Machine-learning estimates, not calculations

o-hafnia in Pca21, #29, C_i-W_Hf associate
functional: ML-HSE06 hybrid DFT
remark: shallow levels aren't counted
transition level below conduction band (+4/+2): 3.24 eV

carbon in Fd-3m, #227, Cr_i-Ge_C associate
functional: ML-predicted HSE06 hybrid DFT
remark: shallow levels aren't counted
transition level below conduction band (+2/+1): 3.59 eV

4H-SiC in P63mc, As on C's site next to interstitial F
functional: surrogate HSE06 hybrid DFT
remark: shallow levels aren't counted
transition level below conduction band (+2/0): 2.7 eV

diamond cubic Si in Fd-3m, interstitial Co next to interstitial vanadium (V, which isn't a vacancy)
functional: estimated HSE06 hybrid DFT
remark: shallow levels aren't counted
transition level below conduction band (+1/0): 0.39 eV

β-gallium(III) oxide, Sr_Ga-Se_O associate
functional: ML-HSE06 hybrid DFT
remark: shallow levels aren't counted
transition level below conduction band (+1/-1): 2.14 eV

rutile tin dioxide in P42/mnm, #136, Mg_Sn-Al_Sn associate
functional: ML-estimated HSE06 hybrid DFT
remark: shallow levels aren't counted
transition level below conduction band (+1/0): 2.43 eV

zinc selenide, Ca_Zn-C_Se associate
functional: ML-predicted HSE06 hybrid DFT
remark: shallow levels aren't counted
transition level below conduction band (+2/0): 2.3 eV

gallium nitride, Zn_Ga-Y_Ga associate
functional: ML-HSE06 hybrid DFT
remark: shallow levels aren't counted
transition level below conduction band (0/-1): 2.8 eV

tungstenite (tungsten disulfide) in P63/mmc, #194, Y_W-Nb_W associate
functional: estimated HSE06 hybrid DFT
remark: shallow levels aren't counted
transition level below conduction band (-2/-3): 0.34 eV

disilicon dinitride oxide in Cmc21, #36, Vac_O-Cl_O associate
functional: surrogate HSE06 hybrid DFT
remark: shallow levels aren't counted
transition level below conduction band (-2/-3): 0.06 eV

alpha-quartz silica in P3221, #154, Sr_Si-S_O associate
functional: ML-estimated HSE06 hybrid DFT
remark: shallow levels aren't counted
transition level below conduction band (+2/+1): 6.09 eV

gallium arsenide, Na_Ga-Be_Ga associate
functional: ML-predicted HSE06 hybrid DFT
remark: shallow levels aren't counted
transition level below conduction band (-2/-3): 0.6 eV

cubic boron nitride, K_B-C_B associate
functional: surrogate HSE06 hybrid DFT
remark: shallow levels aren't counted
transition level below conduction band (0/-1): 3.78 eV

aluminum nitride, Vac_Al-P_N associate
functional: ML-predicted HSE06 hybrid DFT
remark: shallow levels aren't counted
transition level below conduction band (+3/+2): 4.1 eV

zircon-type ZrSiO4, Mn_i-Vac_O associate
functional: estimated HSE06 hybrid DFT
remark: shallow levels aren't counted
transition level below conduction band (0/-1): 1.23 eV

2H-WSe2 in P63/mmc, P on W's site next to P on W's site
functional: estimated HSE06 hybrid DFT
remark: shallow levels aren't counted
transition level below conduction band (0/-2): 0.65 eV